{"formula": "Ca3HgSe4", "sg": "Pm-3m, cubic", "xc": "ML-HSE06 hybrid DFT", "predicted energy gap [eV]": 0.05}
{"formula": "MnTi7La8O24", "sg": "P-1, triclinic", "xc": "ML-HSE06 hybrid DFT", "predicted energy gap [eV]": 1.20}